Estimates, from a fitted model

Columns: ML-estimated band gap [eV]; ML-estimated bulk modulus [GPa]; ML-estimated energy of formation [eV/atom]
RbHo2Li3Te5: 1.60 27.2 -1.38
Cu1.85Zn0.66Cd0.44Sn0.25Si0.75S4.1: 2.27 83 -0.66
indium chromium telluride In1.97Cr0.03Te3: 0.94 24.3 -0.44
Zn0.7Cd0.3O: 2.67 129 -1.63
P4Se1.25S3.75: 2.60 11.9 -0.20
TeNCl9: 2.58 8.3 -0.27
BiOBr0.17Cl0.83: 3.12 53 -1.33
Ga3ReO8: 2.87 190 -1.95
Si0.9C2.1Bi3O10.5: 3.66 69 -1.71
Rb2HfBr6: 3.97 13.5 -1.93
ReTe0.15S0.85Se: 1.20 91 -0.51
TlSb2Se4Br: 1.30 23.4 -0.33
EuScCuSe3: 1.40 55 -1.66
FeGe4P4: 0.94 92 -0.22
Os0.7Ru0.3AsS: 1.18 164 -0.49
Li1.95Au0.05NiSn3S8: 1.23 52 -0.73
cesium sodium praseodymium chloride Cs2NaPrCl6: 6.68 20.3 -2.49
monoclinic Tb4Ti(SO)4 (space group C2/m, #12): 0.93 102 -3.03
CaHo2Ga2SO10: 5.67 123 -2.85
InAg1.75Sb5.75Se7.7S3.3: 1.16 31.7 -0.28
Cd3N3Y: 1.18 120 -0.39
potassium oxide KO4: 2.09 16.5 -0.61
gadolinium iron oxide Gd25FeO39: 4.71 138 -3.72
Mg0.453Sr1.359H2.618Br: 3.35 35.5 -1.07